Estimated by a model fitted to DFT

4H-SiC, nearest-neighbour configuration of Be at a site normally held by C and Fe at a site normally held by C
functional: ML-predicted HSE06
remark: shallow levels aren't counted
E(+1/0) − E_VBM: 1 eV

θ-Al2O3, complex of substitutional F on the O site and an extra Co atom between lattice sites at nearest-neighbour separation
functional: surrogate HSE06
remark: shallow levels aren't counted
transition level above valence band (+1/0): 4.98 eV

monoclinic HfO2 (space group P21/c), vacancy of Hf next to interstitial Cu
functional: ML-predicted HSE06
remark: shallow levels aren't counted
transition level for -1/-2 relative to the VBM: 1.9 eV